Surrogate-model predictions

When the S_As-Ga_i pair in zinc-blende GaAs is calculated with surrogate HSE06 (remark: shallow levels aren't counted), the +2/0 thermodynamic level (from VBM) is 1.07 eV.
When substitutional Re on the Ga site immediately neighbouring W at a site normally held by Ga in β-Ga2O3 is calculated with estimated HSE06, the neutral complex dissociation energy is 0.31 eV.
When a nearest-neighbor pair of a sodium interstitial and the oxygen vacancy in α-quartz SiO2 is calculated with ML-HSE06, the fixed-charge binding energy (q = +1) is -0.02 eV.
We ran ML-predicted HSE06 on Lu on Ga's site next to interstitial Ni in alpha-GaN and found that its pair binding energy (Lu_Ga(0) + Ni_i(+1) → Lu_Ga–Ni_i(+1)) is 0.2 eV.